Task: estimate the ML-r2SCAN result for Y2CrO6 (C2/c, No. 15).
Answer: static dielectric constant 15.8